Machine-learning estimates, not calculations

Task: estimate the estimated r2SCAN+rVV10 result for hexagonal Ru(10-10) grown on monoclinic GdTaO4(001) (remark: this method failed a lab check: work of separation).
Answer: ideal work of separation (W_sep) 1.62 J/m²

Task: estimate the estimated r2SCAN+rVV10 result for Fm-3m Au(110) on P-4m2 HgCdTe2(112) [zincblende (110)] (remark: this method failed a lab check: work of separation).
Answer: ideal work of separation (W_sep) 1.08 J/m²

Task: estimate the estimated r2SCAN+rVV10 result for tetragonal Nb4N5(100) grown on monoclinic BiSe2(10-1) (remark: this method failed a lab check: work of separation).
Answer: ideal work of separation (W_sep) 1.35 J/m²

Q: What does estimated r2SCAN+rVV10 give for orthorhombic Ti9Se2(010) grown on tetragonal ZrH2(101)?
A: The ideal work of separation (W_sep) is 2.07 J/m².

Q: What does estimated r2SCAN+rVV10 give for hexagonal Sr(10-11) grown on cubic Al(111)?
A: The ideal work of separation (W_sep) is 1.41 J/m².

Q: What does estimated r2SCAN+rVV10 give for cubic YH2(110) grown on monoclinic Nb6C5(110)?
A: The ideal work of separation (W_sep) is 2.42 J/m².

Task: estimate the estimated r2SCAN+rVV10 result for Fd-3m HfMo2(100) on I4/mmm In(001).
Answer: ideal work of separation (W_sep) 3.1 J/m²

Q: What does estimated r2SCAN+rVV10 give for Pnma PtGe(101) on P-6m2 MoC(11-20)?
A: The ideal work of separation (W_sep) is 3.11 J/m².

Task: estimate the estimated r2SCAN+rVV10 result for cubic Cu3Au(111) grown on cubic TbNiSb(100) (remark: this method failed a lab check: work of separation).
Answer: ideal work of separation (W_sep) 2.17 J/m²

Task: estimate the estimated r2SCAN+rVV10 result for cubic TaN(100) grown on cubic PtIn2(110).
Answer: ideal work of separation (W_sep) 1.68 J/m²

Q: What does estimated r2SCAN+rVV10 give for the Al-terminated V2AlC(0001)–Cd(0001) interface (remark: this method has passed no lab check, and failed one on pairs that react)?
A: The separation work is 1.42 J/m².

Task: estimate the estimated r2SCAN+rVV10 result for cubic LiBr(100) grown on cubic Ag3PO4(100).
Answer: ideal work of separation (W_sep) 0.69 J/m²

Q: What does estimated r2SCAN+rVV10 give for P4/mmm MnPt(110) on I4/mcm Ta2Ni(211)?
A: The ideal work of separation (W_sep) is 4.58 J/m².

Task: estimate the estimated r2SCAN+rVV10 result for cubic Cu(110) grown on hexagonal TiSe(10-10).
Answer: ideal work of separation (W_sep) 1.51 J/m²

Q: What does estimated r2SCAN+rVV10 give for hexagonal Pt2Ge(10-10) grown on trigonal CaMg2As2(10-11) (remark: this method failed a lab check: work of separation)?
A: The ideal work of separation (W_sep) is 1.72 J/m².

Task: estimate the estimated r2SCAN+rVV10 result for rhombohedral Zr3O(11-23) grown on cubic Ag(111).
Answer: ideal work of separation (W_sep) 2.73 J/m²